Surrogate-model predictions (not calculations)

ML-r²SCAN+rVV10 with HSE06 band edges predicts that Cmcm TiSi2(021) on P-6m2 InSe(0001) (remark: this method failed a lab check) has an electron barrier of 0.11 eV.
ML-r2SCAN meta-GGA predicts that Ni4B3 on top of AlP(110) has an interface energy of 1.24 J/m².
ML-r²SCAN+D4 predicts that VSe5 (P21212) has an energy of formation of -0.39 eV/atom.
ML-r2SCAN meta-GGA predicts that NaZr3O2N2 (R-3m) has a predicted band gap of 0.00 eV.
ML-r²SCAN+rVV10 gives Sr2GaSnAs(10-2) (P21/m) a work function of 3.27 eV.
ML-r²SCAN+rVV10 with HSE06 band edges predicts that Fd-3m Si(110) on Fm-3m CrN(100) has a valence offset (film less substrate) of 0.58 eV.
ML-r²SCAN+rVV10 with HSE06 band edges predicts that H_i in LaPS4 (I41/acd) (at the chemical potential limit most favorable to the defect) (remark: further charges may be stable) has a formation energy with Fermi level in mid gap of 1.46 eV.
ML-r2SCAN meta-GGA gives PbRuBr6 (C2/c) an electronic permittivity by r2SCAN of 6.72.
ML-r²SCAN+U gives Co2(PO4)F (Cc) an energy of formation of -2.11 eV/atom.
ML-r2SCAN meta-GGA predicts that BaZnF4 (I41/a) has a static permittivity of 11.6.
ML-r2SCAN meta-GGA gives Cs2Pt (P63/mmc) an energy of formation of -0.03 eV/atom.
ML-r²SCAN+rVV10 gives a CuAu(101) coating on LaPO4(001) (remark: this method failed a lab check) a work of separation of 0.66 J/m².